crystal & space group & functional & Drude plasma energy ħΩ_p [eV] \\
\hline
La$_{32}$Al$_9$Ga$_3$ intermetallic & P$\bar{6}$m2, #187 & ML-r2SCAN & 1.64 \\
MgLa$_2$In intermetallic & I4/mmm, #139 & ML-r2SCAN & 2.71 \\